{"compound": "P63/mmc Cr2AlC(0001) on I-42d CaGeN2(100)", "method": "ML-r2SCAN+rVV10 with HSE06 band edges", "remark": "this method failed a lab check", "n-type SBH [eV]": 2.04}
{"compound": "Heusler Co2MnGe(100) contact on cubic PbSe(111), coincidence cell 3", "method": "ML-r2SCAN+rVV10 with HSE06 band edges", "remark": "this method failed a lab check", "n-type SBH [eV]": -0.40}
{"compound": "rutile IrO2(101) contact on tetragonal SnO2(100)", "method": "ML-r2SCAN+rVV10 with HSE06 band edges", "remark": "this method failed a lab check", "n-type SBH [eV]": 0.23}
{"compound": "cubic TiN(100) contact on cubic KMnF3(100)", "method": "ML-r2SCAN+rVV10 with HSE06 band edges", "remark": "this method failed a lab check", "n-type SBH [eV]": 1.58}
{"compound": "rhombohedral PtTe(0001) contact on cubic SrO(100)", "method": "ML-r2SCAN+rVV10 with HSE06 band edges", "remark": "this method failed a lab check", "n-type SBH [eV]": 3.78}
{"compound": "hexagonal NiSb(10-11) contact on trigonal La2O3(0001)", "method": "ML-r2SCAN+rVV10 with HSE06 band edges", "remark": "this method failed a lab check", "n-type SBH [eV]": 2.20}
{"compound": "fcc Au(111) contact on trigonal MgO2H2(0001), coincidence cell 2", "method": "ML-r2SCAN+rVV10 with HSE06 band edges", "remark": "this method failed a lab check", "n-type SBH [eV]": 5.30}
{"compound": "I4/mmm Pt2Si(112) on Pnma GdGaO3(001)", "method": "ML-r2SCAN+rVV10 with HSE06 band edges", "remark": "this method failed a lab check; 4f levels left out", "n-type SBH [eV]": 2.64}
{"compound": "C15 YNi2(110) contact on rhombohedral LaAlO3(01-12)", "method": "ML-r2SCAN+rVV10 with HSE06 band edges", "remark": "this method failed a lab check", "n-type SBH [eV]": 1.90}
{"compound": "monoclinic TaTe2(20-1) contact on rhombohedral KLaO2(10-14), coincidence cell 3", "method": "ML-r2SCAN+rVV10 with HSE06 band edges", "remark": "this method failed a lab check", "n-type SBH [eV]": 4.16}
{"compound": "Pm-3m CoGa(110) on Fm-3m LaN(100)", "method": "ML-r2SCAN+rVV10 with HSE06 band edges", "remark": "this method failed a lab check", "n-type SBH [eV]": -0.14}
{"compound": "hexagonal Hf5Ge3(0001) contact on tetragonal Si3Ge(110) [diamond structure (100)]", "method": "ML-r2SCAN+rVV10 with HSE06 band edges", "remark": "this method failed a lab check", "n-type SBH [eV]": 0.36}